- tetragonal HgLiCsSe2 in I-4m2, tetragonal: ML-r²SCAN+rVV10 c-axis hole mass mh,c 0.80 m_e
- tetragonal NbPaFe2O8 in I4/mmm, tetragonal: ML-r2SCAN meta-GGA c-axis hole mass mh,c 3.8 m_e
- orthorhombic NiSc4O8 in Cmmm, orthorhombic: ML-r²SCAN+U c-axis hole mass mh,c 2.21 m_e
- K3TaF8 in P63mc: ML-r²SCAN+rVV10 c-axis hole mass mh,c 12.1 m_e
- rhombohedral La2Te2S in R-3m, rhombohedral: ML-r²SCAN+rVV10 c-axis hole mass mh,c 0.51 m_e
- Ba3U3Pd2C4S24 in P42/mbc: ML-r²SCAN+rVV10 c-axis hole mass mh,c 4.8 m_e
- rhombohedral PdZnCa3O6 in R-3c, rhombohedral: ML-r2SCAN meta-GGA c-axis hole mass mh,c 1.69 m_e
- rhombohedral ordered Cs0.5K0.5Cl in R-3m, rhombohedral: ML-r²SCAN+rVV10 c-axis hole mass mh,c 3.6 m_e
- monoclinic FrS2IO8 in C2/m, monoclinic: ML-r2SCAN meta-GGA c-axis hole mass mh,c 8.4 m_e
- orthorhombic Al2AgOCl5 in Pbca, orthorhombic: ML-r2SCAN meta-GGA c-axis hole mass mh,c 11.7 m_e
- RbLi3GdSe2O10 in P1: ML-r2SCAN meta-GGA c-axis hole mass mh,c 16.1 m_e
- Sr2ZrGeO6 in P63/mmc: ML-r2SCAN meta-GGA c-axis hole mass mh,c 2.41 m_e
- orthorhombic MgYCsS3 in Cmcm, orthorhombic: ML-r2SCAN meta-GGA c-axis hole mass mh,c 2.94 m_e
- orthorhombic FeGaLi3Na2H10 in Pna21, orthorhombic: ML-r2SCAN meta-GGA c-axis hole mass mh,c 21.6 m_e
- orthorhombic HgBiKTe3 in Cmcm, orthorhombic: ML-r²SCAN+rVV10 c-axis hole mass mh,c 0.67 m_e
- tetragonal Mo4LaNa5O16 in I41/a, tetragonal: ML-r2SCAN meta-GGA c-axis hole mass mh,c 15.7 m_e
- triclinic Rb4NiP2O7F2 in P-1, triclinic: ML-r²SCAN+U c-axis hole mass mh,c 17.2 m_e
- rhombohedral Sr3IO6 in R-3, rhombohedral: ML-r2SCAN meta-GGA c-axis hole mass mh,c 5.4 m_e
- orthorhombic Ca2Ra3K10O10 in Amm2, orthorhombic: ML-r²SCAN+rVV10 c-axis hole mass mh,c 6.2 m_e
- tetragonal ScGaO3 in P42/m, tetragonal: ML-r²SCAN+U c-axis hole mass mh,c 3.3 m_e
- tetragonal NiAg2Ba2O2S2 in I4/mmm, tetragonal: ML-r2SCAN meta-GGA c-axis hole mass mh,c 2.89 m_e
- orthorhombic VInO5 in Pnma, orthorhombic: ML-r²SCAN+U c-axis hole mass mh,c 8.0 m_e
- rhombohedral Sr2OSe in R-3m, rhombohedral: ML-r²SCAN+rVV10 c-axis hole mass mh,c 1.82 m_e
- trigonal Rb4CoH12IrRh2 in P-3m1, trigonal: ML-r2SCAN meta-GGA c-axis hole mass mh,c 6.5 m_e
- CuS3O9 in Cc: ML-r2SCAN meta-GGA c-axis hole mass mh,c 8.2 m_e
- FeBi2S4 in I-42m: ML-r2SCAN meta-GGA c-axis hole mass mh,c 8.2 m_e
- RbDy2Ag3Te5 in Cmcm: ML-r²SCAN+rVV10 c-axis hole mass mh,c 0.53 m_e
- tetragonal MgFr2F5 in P4/mmm, tetragonal: ML-r²SCAN+U c-axis hole mass mh,c 4.3 m_e
- tetragonal HfCaBa2H2O4 in P4/mbm, tetragonal: ML-r2SCAN meta-GGA c-axis hole mass mh,c 1.89 m_e
- triclinic PaBe2LiS5 in P1, triclinic: ML-r²SCAN+rVV10 c-axis hole mass mh,c 1.26 m_e
- Zn2Fe3(SeO4)6 in P-1: ML-r²SCAN+U c-axis hole mass mh,c 16.7 m_e
- YBiNb2O8 in I-4m2: ML-r2SCAN meta-GGA c-axis hole mass mh,c 1.87 m_e